A Se-on-F antisite defect in SrAgSeF [P4/nmm] was studied in ML-r2SCAN with HSE06 band edges (remark: further charges may be stable), where its acceptor ionization energy (0/-) equals 0.60 eV.
N on O's site in TeO3 [R-3c] was studied in ML-HSE (remark: further charges may be stable), where its acceptor ionization energy (0/-) equals 2.59 eV.
A P vacancy in CaZn2P2 [P63/mmc] was studied in ML-r2SCAN with HSE06 band edges (remark: further charges may be stable), where its acceptor ionization energy (0/-) equals 0.95 eV.
Li on the Sr site in SrMoO4 (strontium molybdate) [P21/c] was studied in ML-r2SCAN with HSE06 band edges (remark: further charges may be stable), where its acceptor ionization energy (0/-) equals 1.60 eV.
Within ML-r2SCAN with HSE06 band edges, Co on the Mo site in MgMoN2 [P63/mmc] (remark: further charges may be stable) is found to have an acceptor ionization energy (0/-) of 0.18 eV.
Mg on the Y site in BaYF5 [C2/c] was studied in ML-r2SCAN with HSE06 band edges (remark: further charges may be stable), where its acceptor ionization energy (0/-) equals 2.78 eV.
Interstitial H in Sr3WO6 [R-3] was studied in ML-DD-RSH-CAM (remark: further charges may be stable), where its acceptor ionization energy (0/-) equals 5.52 eV.
Within ML-r2SCAN with HSE06 band edges, Mn on Zr's site in Ba2ZrTiO6 [Fm-3m] (remark: further charges may be stable) is found to have an acceptor ionization energy (0/-) of 2.22 eV.
Within ML-HSE, a Ca-on-S antisite defect in SrCa5S6 [C2/m] (remark: further charges may be stable) is found to have an acceptor ionization energy (0/-) of 3.42 eV.
Li on the Mg site in MgCd2ZnSe4 [I-4] was studied in ML-r2SCAN+rVV10 with HSE06 band edges (remark: further charges may be stable), where its acceptor ionization energy (0/-) equals 0.33 eV.
Within ML-r2SCAN with HSE06 band edges, W on the Ta site in hexagonal perovskite Ba5Ta4O15 (remark: further charges may be stable) is found to have an acceptor ionization energy (0/-) of 4.24 eV.
Si vacancy in Fe3Ga2Si3 [P-1] was studied in ML-r2SCAN with HSE06 band edges (remark: further charges may be stable), where its acceptor ionization energy (0/-) equals 0.10 eV.
Si on B's site in B [R-3m] was studied in ML-r2SCAN with HSE06 band edges (remark: further charges may be stable), where its acceptor ionization energy (0/-) equals 1.56 eV.
Mg on the Ga site in CaGa2O4 (calcium gallate) [Pna21] was studied in ML-HSE (remark: further charges may be stable), where its acceptor ionization energy (0/-) equals 1.14 eV.
Within ML-r2SCAN with HSE06 band edges, Li vacancy in LiGeSe2 [P-1] (remark: further charges may be stable) is found to have an acceptor ionization energy (0/-) of 0.44 eV.
Within ML-r2SCAN+rVV10 with HSE06 band edges, a Sr-on-Sc antisite defect in Sr2ScGaTe5 [Cmc21] (remark: further charges may be stable) is found to have an acceptor ionization energy (0/-) of 0.08 eV.
Within ML-DD-RSH-CAM, W on the Ta site in LaTa3O9 [C2/m] (remark: further charges may be stable) is found to have an acceptor ionization energy (0/-) of 4.56 eV.
O on the As site in In7AlAs8 [F-43m] was studied in ML-HSE (remark: further charges may be stable), where its acceptor ionization energy (0/-) equals 0.78 eV.
Sn on the Al site in cubic spinel zinc thioaluminate was studied in ML-DD-RSH-CAM (remark: further charges may be stable), where its acceptor ionization energy (0/-) equals 2.89 eV.
Mg on the Tb site in TbPO4 (terbium orthophosphate) [I41/amd] was studied in ML-r2SCAN with HSE06 band edges (remark: further charges may be stable; 4f levels left out), where its acceptor ionization energy (0/-) equals 1.26 eV.
C on the Bi site in BiCuO2 [P21/m] was studied in ML-r2SCAN+rVV10 with HSE06 band edges (remark: further charges may be stable), where its acceptor ionization energy (0/-) equals 1.31 eV.
Within ML-DD-RSH-CAM, As on the Te site in SrTe (strontium telluride) [Fm-3m] (remark: further charges may be stable) is found to have an acceptor ionization energy (0/-) of 1.05 eV.
Within ML-r2SCAN with HSE06 band edges, N on the O site in Li2O2 (lithium peroxide) [P-62m] (remark: further charges may be stable) is found to have an acceptor ionization energy (0/-) of 3.05 eV.
Al on the B site in InB3O6 [Pca21] was studied in ML-r2SCAN with HSE06 band edges (remark: further charges may be stable), where its acceptor ionization energy (0/-) equals 4.73 eV.